Predictions of a model fitted to DFT for possibly hypothetical materials (not simulated directly)

[ML-r²SCAN+rVV10] rhombohedral Cl6PbTh in R-3: estimated VBM–CBM gap = 4.27 eV
[ML-r²SCAN with HSE06's shift] amorphous Ta0.86Si0.14Ox (remark: a learned potential made the glass; this method failed a lab check): estimated Tauc optical gap = 4.76 eV
[ML-r²SCAN] monoclinic BiMg2O6Tl in C2/m: electron effective mass = 0.32 m_0
[ML-r²SCAN with HSE06 band edges] fluor-topaz (Al2F2O4Si), S at the F position (SF) (remark: further charges may be stable): (-/0) acceptor level above the valence band = 4.21 eV
[ML-r²SCAN] tetragonal BaNO2Ta in P4mm: estimated VBM–CBM gap = 1.82 eV
[ML-r²SCAN+rVV10] RhTiTe4 in C2/m, (001) surface: WF = 5.16 eV
[ML-HSE] amorphous Ge0.85As0.09Si0.06 (remark: a learned potential made the glass): estimated bandgap energy with band tails omitted = 1.57 eV
[ML-HSE] cubic FNSr2 in Fd-3m, O at the N position (ON) (remark: further charges may be stable): (0/+) donor level above the valence band = 2.22 eV
[ML-r²SCAN] tetragonal Cr8N5 in P-4m2: bulk elastic modulus = 157 GPa
[ML-HSE] rhombohedral As2SSe2 in R-3m, (10-17)-oriented surface, from the bulk band edges: E_vac − E_VBM = 5.33 eV
[ML-r²SCAN+rVV10] amorphous Te16Ag23Se61 (remark: a learned potential made the glass): mass per unit volume = 5.93 g cm⁻³
[an ML model of a dielectric-dependent hybrid + SOC] Y0.5Bi0.5Al0.25In0.75O3/PbHf0.25Ti0.75O3 on CaZrO3(001) (remark: this method failed a lab check): barrier height for holes going from the first layer to the second layer = -0.13 eV